# Predictions of a model fitted to DFT for materials that may not exist

ML-r2SCAN with HSE06 band edges run on YPt3 contact to 3C-SiC(001) (remark: this method failed a lab check) finished: Schottky barrier to the conduction band = 0.65 eV
ML-r2SCAN with HSE06 band edges run on Nb3Pt contact to ZnO(000-1) (remark: this method failed a lab check) finished: Schottky barrier to the conduction band = 0.20 eV
ML-r2SCAN with HSE06 band edges run on MoRh3 contact to SiGe(001) (remark: this method failed a lab check) finished: Schottky barrier to the conduction band = 0.76 eV
ML-r2SCAN with HSE06 band edges run on Zr2Pd on Ge(111) (remark: this method failed a lab check) finished: Schottky barrier to the conduction band = 0.46 eV
ML-r2SCAN with HSE06 band edges run on TiTe contact to ZnO(0001) (remark: this method failed a lab check) finished: Schottky barrier to the conduction band = -0.75 eV
ML-r2SCAN with HSE06 band edges run on Hf2Pd contact to GaSb(110) (remark: this method failed a lab check) finished: Schottky barrier to the conduction band = 0.25 eV
ML-r2SCAN with HSE06 band edges run on ErSi on ZnO(10-10) (remark: this method failed a lab check; 4f levels left out) finished: Schottky barrier to the conduction band = -0.31 eV
ML-r2SCAN with HSE06 band edges run on Ca2In contact to AlSb(110) (remark: this method failed a lab check) finished: Schottky barrier to the conduction band = 0.70 eV
ML-r2SCAN with HSE06 band edges run on VRh contact to AlAs(110) (remark: this method failed a lab check) finished: Schottky barrier to the conduction band = 0.83 eV
ML-r2SCAN with HSE06 band edges run on Pd2B contact to diamond(111) (remark: this method failed a lab check) finished: Schottky barrier to the conduction band = 4.29 eV
ML-r2SCAN with HSE06 band edges run on ZrIr2 on CdZnTe2(110) (remark: this method failed a lab check) finished: Schottky barrier to the conduction band = 0.42 eV
ML-r2SCAN with HSE06 band edges run on Ni3Si contact to GaSb(110) (remark: this method failed a lab check) finished: Schottky barrier to the conduction band = 0.29 eV